{"compound": "Si0.59375Ge0.40625/Si0.78125Ge0.21875 interface, pseudomorphic on Si(110)", "method": "ML-HSE06 + spin-orbit coupling", "remark": "this method failed a lab check", "electron barrier from Si0.59375Ge0.40625 into Si0.78125Ge0.21875 [eV]": 0.0}
{"compound": "GaAs0.5625Sb0.4375/Al0.5Ga0.5As0.75Sb0.25 interface, pseudomorphic on In0.875Al0.125As(001)", "method": "ML-HSE06 + spin-orbit coupling", "remark": "this method failed a lab check", "electron barrier from GaAs0.5625Sb0.4375 into Al0.5Ga0.5As0.75Sb0.25 [eV]": 0.4}